Machine-learning estimates, not calculations

Q: What does surrogate hybrid DFT (HSE06) give for a vacancy–Cu defect pair (V_O–Cuᵢ) in α-alumina (space group R-3c)?
A: The association energy (neutral defects, energy cost of separating the pair) is 2.91 eV.

Q: What does estimated hybrid DFT (HSE06) give for a Fe–Si defect pair (Fe_Al–Si_N) in wurtzite aluminum nitride (space group P6₃mc)?
A: The association energy (Fe_Al⁰ + Si_N²⁺ -> (Fe_Al–Si_N)²⁺, energy cost of separating the pair) is 1.7 eV.

Q: What does surrogate hybrid DFT (HSE06) give for a B–O defect pair (B_C–O_Si) in 4H-silicon carbide?
A: The association energy (Fermi level at the valence band maximum, energy cost of separating the pair) is 2.24 eV.

Task: estimate the ML-hybrid DFT (HSE06) result for an In–O defect pair (In_Ga–Oᵢ) in α-gallium nitride.
Answer: association energy (In_Ga⁰ + Oᵢ⁺ -> (In_Ga–Oᵢ)⁺, energy cost of separating the pair) -0.1 eV

Q: What does ML-hybrid DFT (HSE06) give for a P–Li defect pair (P_Si–Liᵢ) in c-silicon?
A: The association energy (neutral defects, energy cost of separating the pair) is -0.01 eV.

Task: estimate the ML-predicted hybrid DFT (HSE06) result for an Y–Ni defect pair (Y_Hf–Niᵢ) in m-hafnium oxide.
Answer: association energy (Y_Hf⁻ + Niᵢ²⁻ -> (Y_Hf–Niᵢ)³⁻, energy cost of separating the pair) -0.09 eV

Task: estimate the surrogate hybrid DFT (HSE06) result for P on O's site next to P on O's site in alpha-quartz SiO2 (space group P3221).
Answer: association energy (neutral defects, energy cost of separating the pair) 2.99 eV

Q: What does ML-hybrid DFT (HSE06) give for Ga on Zr's site next to S on O's site in monoclinic ZrO2 (space group P21/c)?
A: The association energy (Ga_Zr⁻ + S_O⁴⁺ -> (Ga_Zr–S_O)³⁺, energy cost of separating the pair) is 2.91 eV.

Q: What does estimated hybrid DFT (HSE06) give for an As–Ti defect pair (As_B–Ti_B) in boron nitride (space group F-43m)?
A: The association energy (Fermi level at the conduction band minimum, energy cost of separating the pair) is 1.25 eV.

Q: What does surrogate hybrid DFT (HSE06) give for a Si–F defect pair (Si_Hf–Fᵢ) in ordered Hf₀.₅Zr₀.₅O₂ (space group Pc) (an ordered alloy)?
A: The association energy (Fermi level at the host's own trapped hole's level, energy cost of separating the pair) is 0.56 eV.

Task: estimate the surrogate hybrid DFT (HSE06) result for Si on O's site next to Sn on In's site in InGaZnO4 (space group P2/m) (an ordered alloy).
Answer: association energy (Fermi level in the middle of the gap, energy cost of separating the pair) -0.5 eV

Task: estimate the ML-estimated hybrid DFT (HSE06) result for a Be–Sn defect pair (Be_Mg–Sn_Mg) in periclase (magnesium oxide).
Answer: association energy (Be_Mg⁰ + Sn_Mg²⁺ -> (Be_Mg–Sn_Mg)²⁺, energy cost of separating the pair) 0.42 eV